Estimates for ideal, clean interfaces

According to ML-predicted r2SCAN+rVV10, cubic LaRh2 (100) deposited on cubic Pr2O3 (100) (remark: this method failed a lab check: work of separation) has an ideal work of separation of 2 J/m^2.